Surrogate-model predictions

Within estimated HSE06, the Na_Si-Li_i complex in zircon (ZrSiO4) (remark: shallow levels aren't counted) is found to have a +2/+1 thermodynamic level (from VBM) of 0.71 eV.

I replacing a S atom paired with Na at a W site in 2H-WS2 in P63/mmc was studied in ML-HSE06, where its pair binding energy for a Fermi level at the conduction band's bottom equals 1.64 eV.

The Ta-on-Ga substitution in the first coordination shell of C on the O sublattice in β-Ga2O3 was studied in ML-predicted HSE06, where its energy gain upon C_O(0) + Ta_Ga(+2) → C_O–Ta_Ga(+2) equals 0.09 eV.

P on Te's site next to Se on Te's site in zinc-blende CdTe was studied in estimated HSE06, where its binding energy associated with P_Te(-1) + Se_Te(0) → P_Te–Se_Te(-1) equals 0.07 eV.